Estimates, from a fitted model

ML-estimated thermal conductivity [W/(m K)]
Ca4TiAs4 (calcium titanium arsenide): 1.86
Er1 Eu1 K4 Mo3 O14: 2.04
Bi4Ba7Se13 (bismuth barium selenide): 0.61
As2 Ce1 S6 Tl2: 0.56
Co2O (cobalt oxide): 18.6
ZrP12Co4: 9.6
Er1 Pd3 Se4: 5.4
CuAs2 (copper arsenide): 12.7
CuNbSO: 3.59
MoN0.95C0.05: 22.5
Ir3SiO8: 37.5
As1 Bi1 Se3: 0.62
Dy2S5Ge: 1.53
Eu3Tl5O12 (Ia-3d): 2.88